Estimated by a model fitted to DFT

[ML-predicted r²SCAN+rVV10] Fm-3m Co(100) on P-31c Ti3O(0001): work of interfacial separation = 5.32 J m-2
[ML-predicted r²SCAN+rVV10] α-V3S (110) grown on tetragonal Hf2Si (001): work of interfacial separation = 3.53 J m-2
[ML-predicted r²SCAN+rVV10] cubic Cu3TaS4 (110) grown on cubic SiC2N4 (110): work of interfacial separation = 0.32 J m-2
[ML-predicted r²SCAN+rVV10] tetragonal Nb3B2 (100) grown on hexagonal Zr (10-10): work of interfacial separation = 4.56 J m-2
[ML-predicted r²SCAN+rVV10] A15 W (100) grown on tetragonal PrOI (001) (remark: this method failed a lab check: work of separation): work of interfacial separation = 0.56 J m-2
[ML-predicted r²SCAN+rVV10] cubic SiC2N4 (110) grown on zircon-type ZrSiO4 (100): work of interfacial separation = 0.49 J m-2
[ML-predicted r²SCAN+rVV10] tetragonal CuMnAs (001) grown on trigonal PtSe2 (0001): work of interfacial separation = 1.4 J m-2
[ML-predicted r²SCAN+rVV10] body-centered cubic Mo (100) grown on tetragonal Cu2HgSiTe4 (103) (remark: this method failed a lab check: work of separation): work of interfacial separation = 3.33 J m-2
[ML-predicted r²SCAN+rVV10] CdI2-type PdTe2 (0001) grown on orthorhombic Y4C5 (110): work of interfacial separation = 1.46 J m-2
[ML-predicted r²SCAN+rVV10] orthorhombic CsPbBr3 (010) grown on PbFCl-type LaSF (001): work of interfacial separation = 0.6 J m-2
[ML-predicted r²SCAN+rVV10] monoclinic NbSb2 (10-1) grown on cubic Rb2PtCl6 (110) (remark: this method failed a lab check: work of separation): work of interfacial separation = 0.45 J m-2
[ML-predicted r²SCAN+rVV10] cubic BaZrO3 (110) grown on tetragonal AgLaOS (102): work of interfacial separation = 1.03 J m-2
[ML-predicted r²SCAN+rVV10] Cmcm Pd3S(111) on P63/mmc AgAlO2(10-10) (remark: this method failed a lab check: work of separation): work of interfacial separation = 1.19 J m-2
[ML-predicted r²SCAN+rVV10] hexagonal Re (0001) grown on B3 BeTe (111)A (remark: this method failed a lab check: work of separation): work of interfacial separation = 2.02 J m-2
[ML-predicted r²SCAN+rVV10] tetragonal Mn2Au (110) grown on tetragonal ZrH2 (112): work of interfacial separation = 2.2 J m-2
[ML-predicted r²SCAN+rVV10] L12 Ni3Si (111) grown on CrB-type TaB (001): work of interfacial separation = 4.55 J m-2
[ML-predicted r²SCAN+rVV10] tetragonal MoSi2 (110) grown on tetragonal Zr5Te4 (100): work of interfacial separation = 1.14 J m-2
[ML-predicted r²SCAN+rVV10] Pt3Sn (111)–TaN-terminated tungsten carbide-structured TaN (10−11) interface (remark: this method has passed no lab check, and failed one on pairs that react): work of separation (WoS) = 2.84 J m-2
[ML-predicted r²SCAN+rVV10] cubic ScB12 (111) grown on InSe (0001) [P-6m2] (remark: this method failed a lab check: work of separation): work of interfacial separation = 0.41 J m-2
[ML-predicted r²SCAN+rVV10] P42/mmc PtS(100) on R-3m KHoS2(0001): work of interfacial separation = 0.88 J m-2
[ML-predicted r²SCAN+rVV10] I4/mcm Ta2B(001) on P63mc KSnAs(10-10) (remark: this method failed a lab check: work of separation): work of interfacial separation = 2.32 J m-2
[ML-predicted r²SCAN+rVV10] Fm-3m CaS(100) on I4/mcm SrS2(112): work of interfacial separation = 0.51 J m-2
[ML-predicted r²SCAN+rVV10] trigonal Ta2C (10-10) grown on orthorhombic Sb2S3 (101) (remark: this method failed a lab check: work of separation): work of interfacial separation = 3.75 J m-2
[ML-predicted r²SCAN+rVV10] Ni (111)–BeAl2O4 (101) interface (remark: this method failed a lab check: a work of adhesion's change between two substrates): work of separation (WoS) = 1.43 J m-2